Surrogate-model predictions for materials that may not exist (not simulated directly).

[an ML model of a dielectric-dependent hybrid with spin–orbit coupling] CaTiO3/LaScO3 on Sr0.5Pb0.5Sn0.75Ti0.25O3(001) (remark: this method failed a lab check): valence band lineup (CaTiO3 measured from LaScO3) = 0.2 eV
[an ML model of a dielectric-dependent hybrid with spin–orbit coupling] junction between β-Al0.25In0.25Ga1.5O3 and β-AlGaO3 grown on β-Al0.5In0.25Ga1.25O3(010) (remark: this method failed a lab check): valence band lineup (β-Al0.25In0.25Ga1.5O3 measured from β-AlGaO3) = 0.0 eV
[an ML model of a dielectric-dependent hybrid with spin–orbit coupling] junction between β-Ga1.25Al0.75O3 and β-Al1.5In0.25Ga0.25O3 grown on β-Al0.5In0.25Ga1.25O3(010) (remark: this method failed a lab check): valence band lineup (β-Al0.75Ga1.25O3 measured from β-Al1.5In0.25Ga0.25O3) = 0.2 eV
[an ML model of a dielectric-dependent hybrid with spin–orbit coupling] junction between β-Ga0.75Al1.25O3 and β-Al0.5In0.25Ga1.25O3 grown on β-Al1.25In0.25Ga0.5O3(001) (remark: this method failed a lab check): valence band lineup (β-Al1.25Ga0.75O3 measured from β-Al0.5In0.25Ga1.25O3) = -0.3 eV
[an ML model of a dielectric-dependent hybrid with spin–orbit coupling] junction between β-Ga2O3 and β-Al0.25In0.5Ga1.25O3 grown on β-Ga2O3(−201) (remark: this method failed a lab check): valence band lineup (β-Ga2O3 measured from β-Al0.25In0.5Ga1.25O3) = -0.4 eV
[an ML model of a dielectric-dependent hybrid with spin–orbit coupling] Sr0.5Pb0.5ZrO3/LaLuO3 on BaZr0.5Sn0.5O3(001) (remark: this method failed a lab check): valence band lineup (Sr0.5Pb0.5ZrO3 measured from LaLuO3) = 0.4 eV
[an ML model of a dielectric-dependent hybrid with spin–orbit coupling] junction between PbTi0.75Zr0.25O3 and BaSnO3 grown on Ba0.5Pb0.5SnO3(001) (remark: this method failed a lab check): valence band lineup (PbZr0.25Ti0.75O3 measured from BaSnO3) = 1.4 eV
[an ML model of a dielectric-dependent hybrid with spin–orbit coupling] junction between Bi0.5La0.5AlO3 and SrGeO3 grown on LaAl0.75Ga0.25O3(001) (remark: this method failed a lab check): valence band lineup (La0.5Bi0.5AlO3 measured from SrGeO3) = 0.4 eV
[an ML model of a dielectric-dependent hybrid with spin–orbit coupling] junction between Ba0.5Sr0.5Hf0.5Sn0.5O3 and Pb0.5Sr0.5HfO3 grown on Sr0.5Pb0.5HfO3(001) (remark: this method failed a lab check): valence band lineup (Ba0.5Sr0.5Hf0.5Sn0.5O3 measured from Sr0.5Pb0.5HfO3) = -1.3 eV
[an ML model of a dielectric-dependent hybrid with spin–orbit coupling] junction between β-Al0.25In0.5Ga1.25O3 and β-AlGaO3 grown on β-Al0.25In0.25Ga1.5O3(010) (remark: this method failed a lab check): valence band lineup (β-Al0.25In0.5Ga1.25O3 measured from β-AlGaO3) = 0.1 eV
[an ML model of a dielectric-dependent hybrid with spin–orbit coupling] β-Al0.25Ga1.75O3/β-Al1.25In0.25Ga0.5O3 on β-AlIn0.25Ga0.75O3(−201) (remark: this method failed a lab check): valence band lineup (β-Al0.25Ga1.75O3 measured from β-Al1.25In0.25Ga0.5O3) = 0.1 eV
[an ML model of a dielectric-dependent hybrid with spin–orbit coupling] junction between β-Ga2O3 and β-Ga0.5Al1.5O3 grown on β-Ga2O3(010) (remark: this method failed a lab check): valence band lineup (β-Ga2O3 measured from β-Al1.5Ga0.5O3) = 0.1 eV
[an ML model of a dielectric-dependent hybrid with spin–orbit coupling] junction between PbSn0.75Zr0.25O3 and SrSn0.75Zr0.25O3 grown on PrScO3(001) (remark: this method failed a lab check): valence band lineup (PbZr0.25Sn0.75O3 measured from SrZr0.25Sn0.75O3) = 1.2 eV
[an ML model of a dielectric-dependent hybrid with spin–orbit coupling] junction between LaScO3 and NaTaO3 grown on KNbO3(001) (remark: this method failed a lab check): valence band lineup (LaScO3 measured from NaTaO3) = 0.1 eV
[an ML model of a dielectric-dependent hybrid with spin–orbit coupling] junction between KSbO3 and BaTiO3 grown on K0.5Ag0.5TaO3(001) (remark: this method failed a lab check): valence band lineup (KSbO3 measured from BaTiO3) = -0.7 eV
[an ML model of a dielectric-dependent hybrid with spin–orbit coupling] junction between PbSn0.5Zr0.5O3 and Pb0.5Ba0.5ZrO3 grown on PrScO3(001) (remark: this method failed a lab check): valence band lineup (PbZr0.5Sn0.5O3 measured from Ba0.5Pb0.5ZrO3) = 0.1 eV
[an ML model of a dielectric-dependent hybrid with spin–orbit coupling] junction between β-Al0.25In0.5Ga1.25O3 and β-Al1.25In0.5Ga0.25O3 grown on β-Al0.5In0.5GaO3(−201) (remark: this method failed a lab check): valence band lineup (β-Al0.25In0.5Ga1.25O3 measured from β-Al1.25In0.5Ga0.25O3) = 0.3 eV
[an ML model of a dielectric-dependent hybrid with spin–orbit coupling] junction between NaTaO3 and SrGeO3 grown on La0.5Y0.5ScO3(001) (remark: this method failed a lab check): valence band lineup (NaTaO3 measured from SrGeO3) = -0.4 eV
[an ML model of a dielectric-dependent hybrid with spin–orbit coupling] NaSbO3/CaSn0.25Ti0.75O3 on NaTaO3(001) (remark: this method failed a lab check): valence band lineup (NaSbO3 measured from CaSn0.25Ti0.75O3) = -0.8 eV
[an ML model of a dielectric-dependent hybrid with spin–orbit coupling] junction between β-In0.25Al0.75GaO3 and β-Ga0.5Al1.5O3 grown on β-Ga2O3(001) (remark: this method failed a lab check): valence band lineup (β-Al0.75In0.25GaO3 measured from β-Al1.5Ga0.5O3) = 0.3 eV
[an ML model of a dielectric-dependent hybrid with spin–orbit coupling] junction between PbTi0.25Hf0.75O3 and Ca0.5Pb0.5Sn0.5Ti0.5O3 grown on PbHf0.75Ti0.25O3(001) (remark: this method failed a lab check): valence band lineup (PbHf0.75Ti0.25O3 measured from Ca0.5Pb0.5Sn0.5Ti0.5O3) = -0.1 eV
[an ML model of a dielectric-dependent hybrid with spin–orbit coupling] junction between β-In0.25Al0.75GaO3 and β-Al1.5In0.25Ga0.25O3 grown on β-Ga2O3(001) (remark: this method failed a lab check): valence band lineup (β-Al0.75In0.25GaO3 measured from β-Al1.5In0.25Ga0.25O3) = 0.3 eV
[an ML model of a dielectric-dependent hybrid with spin–orbit coupling] junction between PbTi0.25Hf0.75O3 and PbTi0.5Zr0.5O3 grown on LaInO3(001) (remark: this method failed a lab check): valence band lineup (PbHf0.75Ti0.25O3 measured from PbZr0.5Ti0.5O3) = 0.0 eV
[an ML model of a dielectric-dependent hybrid with spin–orbit coupling] β-Al0.5Ga1.5O3/β-Al1.25Ga0.75O3 on β-AlIn0.25Ga0.75O3(001) (remark: this method failed a lab check): valence band lineup (β-Al0.5Ga1.5O3 measured from β-Al1.25Ga0.75O3) = 0.2 eV
[an ML model of a dielectric-dependent hybrid with spin–orbit coupling] junction between BaTi0.75Hf0.25O3 and KTaO3 grown on Ba0.5Ca0.5ZrO3(001) (remark: this method failed a lab check): valence band lineup (BaHf0.25Ti0.75O3 measured from KTaO3) = 0.1 eV
[an ML model of a dielectric-dependent hybrid with spin–orbit coupling] β-Al0.5Ga1.5O3/β-Al0.5In0.5GaO3 on β-In0.5Ga1.5O3(010) (remark: this method failed a lab check): valence band lineup (β-Al0.5Ga1.5O3 measured from β-Al0.5In0.5GaO3) = 0.0 eV
[an ML model of a dielectric-dependent hybrid with spin–orbit coupling] junction between KSbO3 and PbHf0.5Zr0.5O3 grown on CaZrO3(001) (remark: this method failed a lab check): valence band lineup (KSbO3 measured from PbZr0.5Hf0.5O3) = -1.2 eV
[an ML model of a dielectric-dependent hybrid with spin–orbit coupling] junction between PbHfO3 and Ba0.5Sr0.5Sn0.75Ge0.25O3 grown on CaZrO3(001) (remark: this method failed a lab check): valence band lineup (PbHfO3 measured from Ba0.5Sr0.5Sn0.75Ge0.25O3) = 1.3 eV
[an ML model of a dielectric-dependent hybrid with spin–orbit coupling] junction between NaTaO3 and KSb0.25Ta0.75O3 grown on KSbO3(001) (remark: this method failed a lab check): valence band lineup (NaTaO3 measured from KTa0.75Sb0.25O3) = 0.2 eV
[an ML model of a dielectric-dependent hybrid with spin–orbit coupling] junction between β-Ga1.25Al0.75O3 and β-AlGa0.5In0.5O3 grown on β-Ga2O3(−201) (remark: this method failed a lab check): valence band lineup (β-Al0.75Ga1.25O3 measured from β-AlIn0.5Ga0.5O3) = -0.3 eV
[an ML model of a dielectric-dependent hybrid with spin–orbit coupling] KTaO3/YSc0.5In0.5O3 on Ba0.5Ca0.5ZrO3(001) (remark: this method failed a lab check): valence band lineup (KTaO3 measured from YSc0.5In0.5O3) = 0.2 eV
[an ML model of a dielectric-dependent hybrid with spin–orbit coupling] junction between SrTi0.5Sn0.5O3 and LaScO3 grown on Ba0.5Pb0.5SnO3(001) (remark: this method failed a lab check): valence band lineup (SrSn0.5Ti0.5O3 measured from LaScO3) = -0.1 eV